# Learned estimates of DFT results for real and hypothetical materials (not first-principles results)

amorphous Si66La27V7 oxide was studied in ML-r2SCAN (remark: a learned potential made the glass), where its estimated gap with tail states equals 3.7 eV.
melt-quenched amorphous Ta₀.₄₄Mg₀.₃₅Al₀.₁₅Si₀.₀₆O₁.₇₉ was studied in ML-HSE06 (remark: a learned potential made the glass), where its estimated gap with tail states equals 5.0 eV.
amorphous Sr61Si39 oxynitride with 13% N was studied in ML-HSE06 (remark: a learned potential made the glass), where its estimated gap with tail states equals 3.9 eV.
melt-quenched amorphous silicon strontium oxynitride (Si₀.₉₅Sr₀.₀₅O₁.₄₄₂N₀.₃₃₈) was studied in ML-r2SCAN (remark: a learned potential made the glass), where its estimated gap with tail states equals 3.7 eV.
melt-quenched amorphous Mg₀.₆₉Al₀.₂₈La₀.₀₃O₁.₁₆ was studied in ML-HSE06 (remark: a learned potential made the glass), where its estimated gap with tail states equals 4.6 eV.
Within ML-HSE06, melt-quenched amorphous Te₀.₆Ge₀.₂₈Se₀.₁₂ (remark: a learned potential made the glass) is found to have an estimated gap without tail states of 1.3 eV.
amorphous Ge34Sb18Ga7S36Te5 was studied in ML-HSE06 (remark: a learned potential made the glass), where its estimated gap without tail states equals 1.6 eV.
amorphous Si39Y21Ta21Al19 oxide was studied in ML-r2SCAN (remark: a learned potential made the glass), where its estimated gap with tail states equals 4.1 eV.
amorphous Si–Ti–La–O (29.9 at.% Si, 2.3 at.% Ti, 1.3 at.% La and 66.4 at.% O) was studied in ML-HSE06 (remark: a learned potential made the glass), where its estimated gap with tail states equals 5.4 eV.
amorphous Y46Ta28Se26 oxide was studied in ML-HSE06 (remark: a learned potential made the glass), where its estimated gap with tail states equals 4.6 eV.
melt-quenched amorphous As₀.₄₂Se₀.₄Te₀.₁₂Al₀.₀₆ was studied in ML-HSE06 (remark: a learned potential made the glass), where its estimated gap without tail states equals 1.9 eV.
Within ML-r2SCAN, amorphous Al57Sc26Ta9Si8 oxide (remark: a learned potential made the glass) is found to have an estimated gap with tail states of 4.1 eV.